Values estimated by a neural network (not first-principles results):

* Ba4Sr2MgSb3PdAu5 in P-4m2: ML-r2SCAN+rVV10 plasma energy 2.23 eV
* Cu2GeTe3(010) [Imm2]/BaSb2O6(11-20) [P-31m] junction, coincidence cell 2: ML-r2SCAN+rVV10 (remark: this method failed a lab check) interfacial work of separation 0.66 J m⁻²